These calculated values have been blurred a little, so none is exact

## rhombohedral lanthanum aluminate, interstitial K (K_{i}) diffusion, +1 charge state
approximate r2SCAN results
migration barrier (in all three dimensions): 1.27 eV

## fluorite calcium fluoride, F interstitial next to an Y dopant on a Ca site
approximate HSE06 results
remark: the host may rearrange around Y_Ca–F_i(-2); the host may rearrange around Y_Ca(-1)
binding energy (positive if they attract) (Y_Ca(-1) + F_i(-1) → Y_Ca–F_i(-2)): -0.06 eV